trigonal TlSiVCl6 (P312, trigonal) by ML-r2SCAN+U+rVV10 => ΔE_f -1.25 eV per atom
tetragonal Cs2K2OCl2 (I4/mmm, tetragonal) by ML-r2SCAN+rVV10 => ΔE_f -1.87 eV per atom
rhombohedral Co4Pt3Sb (R-3m, rhombohedral) by ML-r2SCAN => ΔE_f -0.04 eV per atom
rhombohedral W8Ge (R-3, rhombohedral) by ML-r2SCAN => ΔE_f 0.12 eV per atom
triclinic Zn6VSe4(PSe4)3 (P1, triclinic) by ML-PBE0 => ΔE_f -0.49 eV per atom
trigonal ordered Zn0.5Cd0.125Hg0.375S (P3c1, trigonal) by ML-r2SCAN+rVV10 => ΔE_f -0.62 eV per atom
monoclinic Sr3ScInSb4 (Cc, monoclinic) by ML-r2SCANh => ΔE_f -1.05 eV per atom
Bi8ScIr7O32 (P1) by ML-r2SCAN => ΔE_f -1.13 eV per atom
rhombohedral FeCo2Ir3Pt3 (R-3m, rhombohedral) by ML-r2SCAN => ΔE_f -0.05 eV per atom
orthorhombic Ba2RaSb2AsPd3Se9 (Pnma, orthorhombic) by ML-r2SCAN+rVV10 => ΔE_f -1.03 eV per atom
trigonal Ga4N2O9 (P-3c1, trigonal) by ML-HSE06 => ΔE_f -1.17 eV per atom
rhombohedral Nb2V3Mo (R-3m, rhombohedral) by ML-r2SCAN => ΔE_f -0.10 eV per atom